Estimated by a model fitted to DFT

ML-predicted r2SCAN+rVV10 run on Fm-3m TbTe (100)/I4_1/amd Mg2NF (001) junction (remark: this method failed a lab check: work of separation) finished: work of separation = 0.9 J/m^2
ML-predicted r2SCAN+rVV10 run on Cmcm TiSi2 (010)/P4/mmm K2PdCl4 (201) junction (remark: this method failed a lab check: work of separation) finished: work of separation = 1.4 J/m^2
ML-predicted r2SCAN+rVV10 run on Fm-3m Ag(110) on Fdd2 Au2O3(110) (remark: this method failed a lab check: work of separation) finished: work of separation = 2.9 J/m^2
ML-predicted r2SCAN+rVV10 run on Fm-3m VN (100)/Fd-3m MgSc2S4 (100) junction (remark: this method failed a lab check: work of separation) finished: work of separation = 0.7 J/m^2
ML-predicted r2SCAN+rVV10 run on Cmcm ScGe (010)/P-6m2 MoP (0001) junction finished: work of separation = 3.6 J/m^2
ML-predicted r2SCAN+rVV10 run on R-3c Ti2O3(11-20) on Pmmn RuB2(001) finished: work of separation = 3.1 J/m^2
ML-predicted r2SCAN+rVV10 run on Pnma ZrGe(001) on I-42d AgAlSe2(101) (remark: this method failed a lab check: work of separation) finished: work of separation = 1.2 J/m^2
ML-predicted r2SCAN+rVV10 run on Im-3m K(100) on I4/mmm Ca2ZnN2(001) (remark: this method failed a lab check: work of separation) finished: work of separation = 0.4 J/m^2
ML-predicted r2SCAN+rVV10 run on P42/mnm IrO2(110) on Cmce Ba5Sb4(100) (remark: this method failed a lab check: work of separation) finished: work of separation = 2.5 J/m^2
ML-predicted r2SCAN+rVV10 run on P4/mmm CoPt(001) on R-3m Sr3P2O8(01-15) (remark: this method failed a lab check: work of separation) finished: work of separation = 1.1 J/m^2
ML-predicted r2SCAN+rVV10 run on F-43m GaN(100) on P-43m Cu3VS4(110) finished: work of separation = 1.4 J/m^2
ML-predicted r2SCAN+rVV10 run on I-42m Cu2WS4 (001)/P6_3mc ZnO (10-10) junction finished: work of separation = 0.4 J/m^2
ML-predicted r2SCAN+rVV10 run on Fm-3m Th (110)/R-3m Sr3V2O8 (0001) junction (remark: this method failed a lab check: work of separation) finished: work of separation = 1.4 J/m^2
ML-predicted r2SCAN+rVV10 run on Cmcm Zr3AlN (001)/P6_3/mmc Ta2GaC (0001) junction finished: work of separation = 3.9 J/m^2
ML-predicted r2SCAN+rVV10 run on Fddd TiSi2 (111)/P4/nmm LaOF (001) junction (remark: this method failed a lab check: work of separation) finished: work of separation = 0.7 J/m^2
ML-predicted r2SCAN+rVV10 run on P6_3/mmc Ti3AlC2 (0001)/R-3m Ba3Nb2O8 (0001) junction (remark: this method failed a lab check: work of separation) finished: work of separation = 0.4 J/m^2
ML-predicted r2SCAN+rVV10 run on Hf (0001) deposited on NbC (001) (remark: this method has passed no lab check, and failed one on pairs that react) finished: work of separation = 3.6 J/m^2
ML-predicted r2SCAN+rVV10 run on Fm-3m Co(111) on I4/mcm W5Si3(100) finished: work of separation = 2.9 J/m^2
ML-predicted r2SCAN+rVV10 run on Fm-3m YH2 (111)/Pm-3m TiIr3 (111) junction finished: work of separation = 2.9 J/m^2
ML-predicted r2SCAN+rVV10 run on P6_3/mmc MnTe (10-10)/Pnnm RuSb2 (010) junction finished: work of separation = 0.7 J/m^2
ML-predicted r2SCAN+rVV10 run on Pm-3m YZn (100)/Fm-3m NaCl (100) junction (remark: this method failed a lab check: work of separation) finished: work of separation = 0.4 J/m^2
ML-predicted r2SCAN+rVV10 run on P4_2/nmc Nb4O5 (100)/Pnma PtGe (101) junction finished: work of separation = 3.1 J/m^2
ML-predicted r2SCAN+rVV10 run on Pm-3m Cu3Au (111)/Pnma Fe3C (010) junction finished: work of separation = 3.4 J/m^2
ML-predicted r2SCAN+rVV10 run on Fm-3m Co2FeSi(111) on Fm-3m Pt(100) finished: work of separation = 5.5 J/m^2
ML-predicted r2SCAN+rVV10 run on P6_3/mmc Li3P (10-10)/P6_3/mmc SrCuAs (10-12) junction finished: work of separation = 0.8 J/m^2
ML-predicted r2SCAN+rVV10 run on P21/c MoO2(010) on Pm-3m YPd3(111) finished: work of separation = 2.1 J/m^2
ML-predicted r2SCAN+rVV10 run on R-3m Sb (0001)/F-43m CdSe (110) junction (remark: this method failed a lab check: work of separation) finished: work of separation = 0.3 J/m^2
ML-predicted r2SCAN+rVV10 run on I4/mmm Pt2Si(100) on I-42d CdSnAs2(100) (remark: this method failed a lab check: work of separation) finished: work of separation = 1.7 J/m^2
ML-predicted r2SCAN+rVV10 run on AgMg (110) deposited on Ta-terminated tungsten carbide-structured TaN (10−12) (remark: this method has passed no lab check, and failed one on pairs that react) finished: work of separation = 2.6 J/m^2
ML-predicted r2SCAN+rVV10 run on C2/m TaAs2 (10-1)/P2_13 PdGa (111) junction finished: work of separation = 2 J/m^2
ML-predicted r2SCAN+rVV10 run on Pd (111) deposited on MoB2 (01−12) (remark: this method has passed no lab check, and failed one on pairs that react) finished: work of separation = 3.9 J/m^2
ML-predicted r2SCAN+rVV10 run on Fm-3m LaMg3(100) on I4/mmm MoSi2(110) finished: work of separation = 2.3 J/m^2